{"compound": "CaMg2Mn3Fe3F18", "space_group": "Pca21, orthorhombic", "method": "ML-r2SCAN+U", "electron effective mass [m_0]": 0.62}
{"compound": "C6H7BrClN", "space_group": "P-1, triclinic", "method": "ML-r2SCAN+rVV10", "electron effective mass [m_0]": 4.5}
{"compound": "SrTiVO5", "space_group": "C2/c", "method": "ML-r2SCAN+U", "electron effective mass [m_0]": 1.34}
{"compound": "K2Rb4PuSc3Ge2S12", "space_group": "P21/c, monoclinic", "method": "ML-r2SCAN+rVV10", "electron effective mass [m_0]": 15.5}